{"compound": "barium scandium silver sulfide (BaSc2Ag4S6)", "space_group": "I4/mmm", "method": "ML-r2SCAN+rVV10", "effective mass of electrons [m0]": 0.58}